Machine-learning estimates, not calculations

At the ML-HSE06 level, substitutional Sr on the Al site paired with Sn on the Al sublattice at nearest-neighbour distance in sapphire (Al2O3) (remark: shallow levels aren't counted) shows a ε(0/-2) above the valence band maximum of 6.18 eV. At the surrogate HSE06 level, the Nb_Al-Sn_Al complex in wurtzite AlN (remark: shallow levels aren't counted) shows a transition level above valence band (-1/-2) of 5.48 eV. According to ML-HSE06, Mg on Zr's site next to P on Si's site in zircon, ZrSiO4 (remark: shallow levels aren't counted) has a +1/-1 ionization level above the VBM of 0.72 eV. At the ML-HSE06 level, Mo on Hf's site next to S on O's site in monoclinic HfO2 (P21/c) (remark: shallow levels aren't counted) shows a position of the -2/-3 level above the VBM of 5.37 eV. According to surrogate HSE06, the F_Si-Mn_i complex in c-Si (remark: shallow levels aren't counted) has a E(+1/0) − E_VBM of 0.55 eV. According to estimated HSE06, Nb on W's site next to Ti on W's site in 2H-WSe2 (remark: shallow levels aren't counted) has an energy of the -2/-3 transition above the valence band top of 1.17 eV. According to surrogate HSE06, Ag in place of one In atom paired with a P_As substitution in In0.5Ga0.5As, with In and Ga in alternate (001) planes (the real alloy is mostly random) (remark: shallow levels aren't counted) has a -1/-2 thermodynamic level (from VBM) of 0.49 eV. According to ML-predicted HSE06, aluminum substituting for hafnium paired with substitutional tungsten on the zirconium sublattice in HfZrO4 (Pc) (an ordered alloy) (remark: shallow levels aren't counted) has a ε(-1/-2) − E_V of 4.92 eV. At the ML-predicted HSE06 level, the first-neighbour pair formed by the Cu interstitial and the C_O substitutional defect in rutile GeO2 (remark: shallow levels aren't counted) shows a +6/+5 charge-state transition energy above the VBM of 0.69 eV. At the ML-HSE06 level, a complex of F in place of one Te atom and Y on the Zn site in ZnTe (F-43m) (remark: shallow levels aren't counted) shows a thermodynamic charge transition level (0/-2) from the valence band of 2.2 eV. At the ML-HSE06 level, the H_i defect in the first coordination shell of the Nb_Ga substitutional defect in β-Ga2O3 (C2/m) (remark: shallow levels aren't counted) shows a transition level for +2/+1 relative to the VBM of 3.11 eV. According to estimated HSE06, the Fe-on-Y substitution immediately neighbouring the Si-on-Y substitution in bixbyite Y2O3 (remark: shallow levels aren't counted) has a position of the +2/+1 level above the VBM of 1.01 eV. At the estimated HSE06 level, Fe on Sr's site next to Li on Sr's site in tetragonal SrTiO3 (remark: shallow levels aren't counted) shows a thermodynamic charge transition level (+2/+1) from the valence band of 0.36 eV. At the ML-estimated HSE06 level, a C_O substitution beside Ag on the La site in hexagonal La2O3 (remark: shallow levels aren't counted) shows a -3/-4 ionization level above the VBM of 4.08 eV. At the estimated HSE06 level, a nearest-neighbor pair of a Zr_Al substitution and Si substituting for La in rhombohedral LaAlO3 (remark: shallow levels aren't counted) shows a thermodynamic +2/0 level above the valence band of 4.41 eV. According to ML-HSE06, the first-neighbour pair formed by one Mn atom in place of a host Si atom and the O-on-C substitution in 4H-SiC (remark: shallow levels aren't counted) has a thermodynamic +2/+1 level above the valence band of 0.18 eV. At the surrogate HSE06 level, the Ni_i defect and the Be-on-Ga substitution on neighbouring sites in GaSb-I (remark: shallow levels aren't counted) shows a thermodynamic 0/-1 level above the valence band of 0.08 eV. According to surrogate HSE06, a Cu_Be substitution paired with an extra, interstitial Na atom in wurtzite BeO (P63mc) (remark: shallow levels aren't counted) has a location of ε(+1/0) above the valence band edge of 3.08 eV. According to ML-HSE06, one Te atom in place of a host N atom and substitutional B on the Si site on neighbouring sites in Si2N2O (Cmc21) (remark: shallow levels aren't counted) has a +3/+2 charge-state transition energy above the VBM of 0.12 eV. At the surrogate HSE06 level, a Co interstitial paired with a Na atom at an interstitial site in ceria (CeO2) (Fm-3m) (remark: shallow levels aren't counted) shows a +3/+2 level, VBM-referenced of 2.19 eV. According to ML-predicted HSE06, silicon on the boron site beside a selenium atom occupying a nitrogen site in bulk hexagonal BN (remark: shallow levels aren't counted) has a ε(+1/0) − E_V of 2.08 eV. According to estimated HSE06, an extra, interstitial Fe atom beside a vacant As site in cubic BAs (F-43m) (remark: shallow levels aren't counted) has a +1/0 thermodynamic level (from VBM) of 0.86 eV. According to estimated HSE06, the nearest-neighbour configuration of one Mg atom in place of a host W atom and an empty W lattice site in 2H-WS2 (remark: shallow levels aren't counted) has a location of ε(0/-1) above the valence band edge of 0.38 eV. At the ML-estimated HSE06 level, a complex of aluminum substituting for indium and selenium substituting for oxygen in bixbyite In2O3 (Ia-3) (remark: shallow levels aren't counted) shows a ε(+2/0) − E_V of 1.52 eV. According to ML-estimated HSE06, the O monovacancy as a nearest neighbour of one Cu atom in an interstitial position in quartz (SiO2) (P3221) (remark: shallow levels aren't counted) has a transition level above valence band (+1/0) of 5.53 eV. At the ML-estimated HSE06 level, an interstitial K atom paired with an extra N atom between lattice sites at nearest-neighbour distance in cubic Sc2O3 (Ia-3) (remark: shallow levels aren't counted) shows a +4/+3 ionization level above the VBM of 0.4 eV. According to surrogate HSE06, C substituting for O paired with a S atom occupying an O site in wurtzite ZnO (remark: shallow levels aren't counted) has a location of ε(0/-1) above the valence band edge of 2.23 eV. According to surrogate HSE06, S on N's site next to interstitial Be in α-GaN (remark: shallow levels aren't counted) has a +3/+1 level, VBM-referenced of 2.82 eV. According to estimated HSE06, the nearest-neighbour configuration of an interstitial Cu atom and Mg substituting for C in diamond (remark: shallow levels aren't counted) has a +1/0 ionization level above the VBM of 1.49 eV. According to estimated HSE06, P occupying one Si site directly beside Pd substituting for Si in SiGe, ordered as zinc blende (the real alloy is random) (remark: shallow levels aren't counted) has a 0/-1 thermodynamic level (from VBM) of 0.79 eV. At the ML-HSE06 level, a nearest-neighbor pair of a Cr interstitial and substitutional Zn on the Ga sublattice in InGaZnO4 (P2/m) (an ordered alloy) (remark: shallow levels aren't counted) shows a +1/0 thermodynamic level (from VBM) of 2.44 eV. At the surrogate HSE06 level, the C_Ti-Ni_i pair in rutile TiO2 (P42/mnm) (remark: shallow levels aren't counted) shows a ε(0/-1) above the valence band maximum of 3.07 eV.